Values estimated by a neural network

ML-r2SCAN+rVV10 and r2SCAN run on LiLuTeP12S13 in No. 186 finished: frequency of the highest polar LO mode = 552 cm^-1
ML-r2SCAN run on Sc4Ru3Sn in No. 123 finished: elastic modulus = 149 GPa
ML-HSE06 + SOC run on In0.5Ga0.5As/Al0.5Ga0.5As0.5625Sb0.4375 on InP(001) finished: estimated bandgap of Al0.5Ga0.5As0.5625Sb0.4375 = 1.41 eV
ML-r2SCAN run on RuAl2 in Fddd, at 300 K finished: lattice part of the thermal conductivity along c = 19.6 W/mK
ML-r2SCAN run on Sc6Ti20WC26 in No. 225 finished: VLT (10 nm film) = 27.4 %
ML-r2SCAN run on V3Ir2Pt in Imma finished: degree of transport spin polarisation = 2 %
ML-r2SCAN+rVV10 with HSE06 band edges run on Ag2HgGeO2S2 in No. 5, germanium-site vacancy, at the defect's most favorable μ limit (remark: further charges may be stable) finished: formation energy E_f of the defect with charge -1 for a Fermi level at the top of the valence band = 4.66 eV
ML-r2SCAN+rVV10 run on HgIn2Te4 in No. 82, temperature: 300 K finished: anharmonic phonon line width in % of frequency (heat-capacity-weighted average) = 1.92